Surrogate-model predictions

According to ML-predicted HSE06, Mg on Si's site next to interstitial C in α-quartz SiO2 has a E_B (neutral) of 5.39 eV.

According to estimated HSE06, B on the Si sublattice next to the F-on-C substitution in 4H-SiC has a binding energy for E_F pinned at mid-gap of 2.22 eV.

At the ML-HSE06 level, the Y_Zr substitutional defect and the Ti-on-Zr substitution on neighbouring sites in HfZrO4 (Pc) (an ordered alloy) shows a defect-pair binding energy for Ti_Zr(0) + Y_Zr(-1) → Ti_Zr–Y_Zr(-1) of 0.12 eV.

According to ML-estimated HSE06, the I_O-Al_i pair in θ-Al2O3 has a binding energy (positive if they attract) (between neutral defects) of 2.11 eV.